## BiTe$_5$Mo$_6$ (space group Immm)
ML-r2SCAN results
width of the photon-energy range with hyperbolic dispersion: 0.001 eV

## Sc6Tl4Si9Sb3Pd19 (space group P-6m2)
ML-r2SCAN results
width of the photon-energy range with hyperbolic dispersion: 0.000 eV

## PbNi$_6$Zn (space group P$\bar{6}$m2)
ML-r2SCAN results
width of the photon-energy range with hyperbolic dispersion: 0.000 eV

## Tb4Ir2Pd3Au2C4 (space group Immm)
ML-r2SCAN results
width of the photon-energy range with hyperbolic dispersion: 0.000 eV